Task: estimate the ML-RPBE result for a (1 1 3) slab of GdCd2In (P4/mmm, #123).
Answer: E_ads(H) from RPBE -0.08 eV

Task: estimate the ML-RPBE result for a (1 1 0) slab of Nb5Hg16Mo15 (I4/m, #87).
Answer: E_ads(H) from RPBE 0.05 eV

Task: estimate the ML-RPBE result for a (0 1 1) slab of ReFeB4 (Pmma, #51).
Answer: *CH3 adsorption energy ΔE from RPBE 0.14 eV

Q: What does ML-RPBE give for a (01-12) slab of Au5Ag (P-3m1, #164)?
A: The *CO adsorption energy ΔE from RPBE is -0.16 eV.

Task: estimate the ML model of the study of adsorption in HSE06+D4 (starting from r2SCAN's structures) result for a (3 0 1) slab of CoIr8 (I4/mmm, #139).
Answer: ΔE_ads of H (HSE06-D4) -0.72 eV

Q: What does ML-RPBE give for a (0001) slab of GaMn3 (P63/mmc, #194)?
A: The *NH3 adsorption energy ΔE from RPBE is -0.59 eV.

Task: estimate the ML-RPBE result for the (001) surface of MoAl2 (Cmcm).
Answer: *OH adsorption energy ΔE from RPBE -0.68 eV

Task: estimate the ML-RPBE result for the (010) surface of Sb4Se3S3 (Pmc21).
Answer: E_ads(H) from RPBE 0.72 eV

Q: What does an ML model of the study of adsorption in HSE06+D4 (starting from r2SCAN's structures) give for a (11-20) slab of CrTa3Se6 (P6322, #182)?
A: The ΔE_ads of C (HSE06-D4) is 2.87 eV.

Q: What does an ML model of the study of adsorption in HSE06+D4 (starting from r2SCAN's structures) give for a (2 2 1) slab of Ti2PdPt (Cmmm, #65)?
A: The HSE06-D4 adsorption energy of CO is -2.51 eV.

Q: What does an ML model of the study of adsorption in HSE06 (starting from r2SCAN's structures) give for a (11-20) slab of CsPuSn3Br6Cl6 (R-3, #148)?
A: The energy of adsorption of OH from the Heyd–Scuseria–Ernzerhof (HSE06) functional is 1.24 eV.

Q: What does ML-RPBE give for a (1 1 2) slab of Pd3Fe (I4/mmm, #139)?
A: The *CO adsorption energy ΔE from RPBE is -1.30 eV.